Estimated by a model fitted to DFT

At the ML-r2SCAN+rVV10 level, Cu3Au(111)/MoC(10−11) (tungsten carbide type) (remark: this method has passed no lab check, and failed one on pairs that react) shows a W_sep of 3 J/m².

At the ML-r2SCAN+rVV10 level, Ru(0001) on Al-ended AlB2(0001) (aluminium diboride structure) (remark: this method has passed no lab check, and failed one on pairs that react) shows a W_sep of 4.62 J/m².